Surrogate-model predictions

Compound; Theory; Remark; Result
F-43m ZnS(110) on I-42d CaGeN2(001); ML-predicted r2SCAN+rVV10; -; work of separation per unit area 1.3 J m⁻²
BaAgP(10-10) covered by α-W(100); ML-predicted r2SCAN+rVV10; this method failed a lab check: work of separation; work of separation per unit area 1.8 J m⁻²
P-4m2 AlInP2(100) [zincblende (110)] on Pnma Ca3SiO(001); ML-predicted r2SCAN+rVV10; -; work of separation per unit area 1.35 J m⁻²
SrAs(10-10) covered by RbLuSe2(10-14); ML-predicted r2SCAN+rVV10; -; work of separation per unit area 0.63 J m⁻²
BaS3(101) covered by Zn(0001); ML-predicted r2SCAN+rVV10; this method failed a lab check: work of separation; work of separation per unit area 0.59 J m⁻²
R-3m MoB2(10-14) on Fm-3m NaCl(100); ML-predicted r2SCAN+rVV10; this method failed a lab check: work of separation; work of separation per unit area 0.59 J m⁻²
Pb(001) on a LaPO4(010) (monazite structure) substrate; ML-predicted r2SCAN+rVV10; this method failed a lab check: a work of adhesion's change between two substrates; interface separation energy 0.33 J m⁻²
Th2N2Te(101) covered by ZrSi(010); ML-predicted r2SCAN+rVV10; this method failed a lab check: work of separation; work of separation per unit area 0.93 J m⁻²
MgO2H2(0001) covered by Rh(100); ML-predicted r2SCAN+rVV10; this method failed a lab check: work of separation; work of separation per unit area 0.59 J m⁻²
I4/mmm Pt2Si(100) on Immm LiC(101); ML-predicted r2SCAN+rVV10; this method failed a lab check: work of separation; work of separation per unit area 1.24 J m⁻²
Mo2C(101) covered by NiMnSb(111); ML-predicted r2SCAN+rVV10; -; work of separation per unit area 3.98 J m⁻²
Pm-3m SmRh(111) on P212121 ZnO2H2(010); ML-predicted r2SCAN+rVV10; this method failed a lab check: work of separation; work of separation per unit area 2.09 J m⁻²
AlGaN2(010) [wurtzite (10-10)] covered by CaZn2As2(10-11); ML-predicted r2SCAN+rVV10; -; work of separation per unit area 1.19 J m⁻²
BiGaO3(100) covered by Zr(10-10); ML-predicted r2SCAN+rVV10; this method failed a lab check: work of separation; work of separation per unit area 4.59 J m⁻²
Fd-3m LaPt2(100) on P-4m2 AlInP2(100) [zincblende (110)]; ML-predicted r2SCAN+rVV10; this method failed a lab check: work of separation; work of separation per unit area 1.91 J m⁻²
Pm-3m CoAl(110) on I4/mcm Mo5Ge3(110); ML-predicted r2SCAN+rVV10; -; work of separation per unit area 3.67 J m⁻²
Au(111) covered by TiAlN2(110) [rock salt (100)]; ML-predicted r2SCAN+rVV10; -; work of separation per unit area 1.7 J m⁻²
PbI2(0001) [4H polytype] covered by Pt(100); ML-predicted r2SCAN+rVV10; this method failed a lab check: work of separation; work of separation per unit area 0.91 J m⁻²
Sb2Te3(0001) covered by Cd(0001); ML-predicted r2SCAN+rVV10; this method failed a lab check: work of separation; work of separation per unit area 0.44 J m⁻²
Pt(111) covered by Y2C(0001); ML-predicted r2SCAN+rVV10; -; work of separation per unit area 4.7 J m⁻²
GaS(0001) covered by V(100); ML-predicted r2SCAN+rVV10; this method failed a lab check: work of separation; work of separation per unit area 2.6 J m⁻²
TiO2(100) [P42/mnm] covered by CdF2(110); ML-predicted r2SCAN+rVV10; -; work of separation per unit area 0.81 J m⁻²
AuZn(100) covered by Pd5B2(201); ML-predicted r2SCAN+rVV10; -; work of separation per unit area 3.21 J m⁻²
P63/mmc Pt2Si3(0001) on Pnma NiGe(101); ML-predicted r2SCAN+rVV10; -; work of separation per unit area 2.56 J m⁻²